Approximate values from a learned model for real and hypothetical materials

ML-r²SCAN+rVV10 run on H27C27N8Cl5O5 (P-1) finished: hole effective mass m_h* = 12 m0
ML-r2SCAN run on Zn₁₁Mg₄O₁₅ (P2₁) finished: hole effective mass m_h* = 3.0 m0
ML-r2SCAN run on Cu3Ti2Nb2O12 (Pn-3) finished: hole effective mass m_h* = 4 m0
ML-r2SCAN run on Ga₃O₃(AsO₄) (R3m) finished: hole effective mass m_h* = 5 m0
ML-r²SCAN+rVV10 run on Bi₇InS₁₂ (Pnna) finished: hole effective mass m_h* = 1.6 m0
ML-r²SCAN+U+rVV10 run on ScF₂ (scandium difluoride) (P-3m1) finished: hole effective mass m_h* = 3.2 m0
ML-r2SCAN run on Sr₂SiO₄ (strontium orthosilicate) (P-3m1) finished: hole effective mass m_h* = 2.8 m0
ML-r²SCAN, averaged at 300 K, over all directions run on SrAs2O6 (P-31m) finished: avg. m_h* = 6 m0